Properties predicted by machine learning for known or invented materials (not first-principles results).

We ran ML-r²SCAN+rVV10 on P-4m2 AlInP2 (001) [zincblende (100)] on top of P4_2/nmc ZrO2 (100) (remark: this method failed a lab check) and found that its work of separation per unit area is 1.05 J/m².

We ran ML-DFT-r2SCAN on the (001) surface of CaMgSi2 (Pnma) and found that its surface energy is 0.83 J/m².

When amorphous Ta0.48Hf0.25Si0.15Zr0.12Ox is calculated with ML-r²SCAN+rVV10 (remark: a learned potential made the glass), the formation energy is -3.23 eV/atom.

When Ru2Y3 (I4/mmm) is calculated with ML-DFT-r2SCAN, the αV/3 at 300 K is 8.9 10⁻⁶/K.

When a Te atom occupying an O lattice site in Y4Al2O9 (yttrium aluminium monoclinic) (P2_1/c) (defect formation energy minimized over growth conditions) is calculated with ML-r²SCAN with HSE06 band edges (remark: further charges may be stable), the defect formation enthalpy with the Fermi energy at midgap is 2.34 eV.

When CsS4Te2 (P1) (temperature: 300) is calculated with ML-r²SCAN+rVV10, the average LTC at 300 K excluding isotope scattering, from r2SCAN Boltzmann transport calculations is 0.34 W/(m·K).

We ran ML-DFT-HSE06 on a Pt atom occupying a La lattice site in Ca2LaNbO6 (Pc) (remark: further charges may be stable) and found that its (-/0) acceptor level above the valence band is 2.33 eV.

When amorphous Ca-Si-B-O-N (cation ratio Ca:Si:B = 44:38:18, N/(N+O) = 0.59) is calculated with ML-DFT-r2SCAN (remark: a learned potential made the glass), the static relative permittivity εr is 10.8.

We ran ML-r²SCAN+rVV10 on Mg2Zn2TeS3 (P-42m) and found that its average LTC at 300 K excluding isotope scattering, from r2SCAN Boltzmann transport calculations is 11.0 W/(m·K).

When Rb2Se4TlV (I-4) is calculated with ML-r²SCAN and r²SCAN+rVV10, the static dielectric constant κ is 11.2.

We ran ML-DFT-HSE06 on the (100) surface of BaAgSeCl (P4/nmm) (from the bulk band edges) and found that its valence band maximum below the vacuum level is 5.02 eV.

When Ag3HfK3S5 (I-43m) is calculated with ML-r²SCAN and r²SCAN+rVV10, the optical dielectric constant is 4.46.